compound & functional & remark & electron Schottky barrier [eV] \\
\hline
La5Si3 on GaN(000-1) & ML-r2SCAN with HSE06 band edges & this method failed a lab check & 0.96 \\
MnSi on AlGaN2(000-1) & ML-r2SCAN with HSE06 band edges & this method failed a lab check & 0.92 \\
ScIr/CdS (0001) interface & ML-r2SCAN with HSE06 band edges & this method failed a lab check & -0.21 \\
Re3B/GaN (0001) interface & ML-r2SCAN with HSE06 band edges & this method failed a lab check & 0.95 \\
RhSi/SiGe (001) interface & ML-r2SCAN with HSE06 band edges & this method failed a lab check & 0.81 \\
MoAl5/O-terminated diamond (001) interface & ML-r2SCAN with HSE06 band edges & this method failed a lab check & 2.98 \\
CaSn3 on ZnS(001) & ML-r2SCAN with HSE06 band edges & this method failed a lab check & 0.91 \\
V2Ga5/SiGe (110) interface & ML-r2SCAN with HSE06 band edges & this method failed a lab check & 0.71 \\
CuSe2/c-BN (110) interface & ML-r2SCAN with HSE06 band edges & this method failed a lab check & 3.00 \\
Rh2Sn/SiGe (001) interface & ML-r2SCAN with HSE06 band edges & this method failed a lab check & 0.78 \\
TaSn2/Si (111) interface, with In segregated at the interface & ML-r2SCAN with HSE06 band edges & this method failed a lab check & 0.59 \\
ZrC/ZnTe (110) interface & ML-r2SCAN with HSE06 band edges & this method failed a lab check & 0.92 \\